# Machine-learning estimates for known or invented materials

When the (001) facet of TiO$_2$ (titanium(IV) oxide) (P4$_1$2$_1$2) (from the bulk band edges) is calculated with ML-DFT (r2SCAN), the IP is 8.11 eV.

We ran ML-DFT (r2SCAN) on amorphous La55Hf42Ta3 oxide (remark: a learned potential made the glass) and found that its zero-frequency dielectric constant is 22.8.

When AcScMoO$_6$ (P312) is calculated with ML-r2SCAN and HSE06, the static dielectric constant κ is 33.2.

We ran ML-DFT (r2SCAN) on Si(111) covered by Ni$_2$B and found that its interface energy per unit area is 0.25 J/m².

We ran ML-DFT (r2SCAN) on the a-SiO$_2$/a-HfO$_2$ interface with Nd–V oxide interlayer (cation ratio 75:25) (remark: a learned potential made the glass; this method failed a lab check; the HfO2 is largely crystalline) and found that its threshold-voltage change (ΔV$_{TH}$) is -0.436 V.

When amorphous Al41Si36Sc14Ta9 oxynitride with 28% N is calculated with ML-DFT (r2SCAN) (remark: a learned potential made the glass), the energy of formation (E$_{form}$) is -2.52 eV per atom.

We ran ML-r2SCAN+D3 on a-As$_{21}$Ga$_{16}$Te$_{47}$Se$_{16}$ (remark: a learned potential made the glass) and found that its energy of formation (E$_{form}$) is -0.10 eV per atom.

We ran ML-r2SCAN on a learned potential's paths on Se vacancy migration in Mn$_6$Zn$_3$Se$_8$S$_4$ (R-3) (path: the easiest) and found that its diffusion energy barrier is 0.90 eV.

We ran ML-hybrid DFT (HSE06) on Ba$_2$Fe$_3$CoSi$_2$N$_2$ (Cmcm) and found that its estimated electronic band gap is 0.00 eV.

When Co and Si on each other's sites in Pb2CoSi2O7 (P-421m) (charge: 0) is calculated with ML-r2SCAN+U, the formation energy of a pair of neighbouring anti-site defects is 1.99 eV.

When Li$_{10}$Si$_3$Hg$_3$Te$_2$S$_{12}$ (Pmn2$_1$) (at 300 K) is calculated with ML-DFT (r2SCAN), the k$_L$ (no isotope scattering) is 1.13 W/m·K.

When a F atom occupying an O lattice site in Gd$_2$GeWO$_8$ (I-4) (in the growth that favours it most) is calculated with ML-r2SCAN with HSE06 band edges (remark: further charges may be stable), the formation energy ΔE$_f$ with the Fermi level at the center of the bandgap is -0.13 eV.

We ran ML-r2SCAN+rVV10 on ordered In$_{0.2}$Ga$_{0.8}$Sb (Imm2) and found that its Tr(κ$_L$)/3 of the isotopically pure material at 300 K (BTE, r2SCAN functional) is 16.6 W/m·K.

When 1L ZrSe$_2$/Tl(0001) is calculated with ML-r2SCAN+rVV10 with HSE06 band edges (remark: this method failed a lab check), the electron barrier height is 0.21 eV.

When a tetragonal Mo$_3$B$_2$(110)/cubic HfO$_2$(111) Schottky contact is calculated with ML-r2SCAN+rVV10 with HSE06 band edges (remark: this method failed a lab check), the electron barrier height is 1.80 eV.

When Sc$_4$BaAs$_2$Te$_4$ (P2/m) is calculated with ML-r2SCAN+rVV10, the estimated electronic band gap is 0.00 eV.

When the (107) surface of U2PdC2 (I4/mmm) is calculated with ML-DFT (r2SCAN), the electron work function is 2.91 eV.

We ran ML-DFT (r2SCAN) on BaRa$_2$Li$_6$As$_3$H$_3$ (Pm) and found that its conduction-band effective mass is 0.65 mₑ.

We ran ML-r2SCAN+U and HSE06 on AlNbO$_3$ (P2$_1$/m) and found that its static dielectric constant κ is 10.0.

When amorphous Ta64Ni36 oxide is calculated with ML-r2SCAN+rVV10 (remark: a learned potential made the glass), the mass density (ρ) is 7.38 g/cm³.

When Mg2Li2AsP3 (C2) is calculated with ML-r2SCAN+rVV10, the Tr(κ$_L$)/3 of the isotopically pure material at 300 K (BTE, r2SCAN functional) is 4.7 W/m·K.

We ran ML-DFT (r2SCAN) on Ti$_3$C$_2$ (P-3m1) and found that its intrinsic resistivity at 300 K is 26.5 μΩ·cm.

When Ag and Sb on each other's sites in BaAgSb (P63/mmc) (charge: 0) is calculated with ML-r2SCAN+rVV10, the formation energy of a pair of neighbouring anti-site defects is 2.39 eV.

We ran ML-DFT (r2SCAN) on C$_4$H$_5$N$_3$S (P-1) and found that its electronic part of the relative permittivity (ε$_{el}$) is 3.15.

We ran ML-r2SCAN with HSE06 band edges on a Cd atom occupying an In lattice site in CsNa$_2$InGe$_6$O$_{15}$ (Imma) (in the growth that favours it most) (remark: further charges may be stable) and found that its formation energy ΔE$_f$ with the Fermi level at the center of the bandgap is 0.87 eV.

When the ThS$_2$Br$_2$ homobilayer is calculated with ML-r2SCAN+rVV10 (remark: this method failed a lab check), the ideal work of separation is 0.210 J/m².

We ran ML-r2SCAN with HSE06's shift on a-Ag$_{11}$Ge$_8$Te$_{62}$Se$_{19}$ (remark: a learned potential made the glass; this method failed a lab check) and found that its estimated band gap energy by the Tauc method is 0.45 eV.

We ran ML-r2SCAN+rVV10 on Nb$_3$CoSe$_2$N$_6$ (P4/mmm) and found that its formation energy per atom is -0.53 eV per atom.

We ran ML-DFT (r2SCAN) on Mg$_2$Zn$_2$In$_4$SnO$_{12}$ (R-3) and found that its conduction-band effective mass is 0.257 mₑ.

When ordered K$_{0.5}$Na$_{0.5}$AgNi$_3$Si$_3$ (P4mm) is calculated with ML-r2SCAN+rVV10, the formation energy per atom is -0.32 eV per atom.

We ran ML-DFT (r2SCAN) on SrAl2P2 (P63/mmc) (remark: without LO-TO splitting) and found that its ω$_{max}$(Γ) is 429 cm^-1.

We ran ML-DFT (r2SCAN) on Sc$_6$Zn$_3$Ga (P2$_1$/m) and found that its bulk modulus K is 75 GPa.